Calculated results with some random noise added

Crystal	Symmetry	System	Theory	Binding energy (positive means attraction) for Fermi level at the conduction band minimum [eV]
monoclinic HfO2	P21/c	F on O's site next to N on O's site	approximate HSE06 hybrid DFT	0.17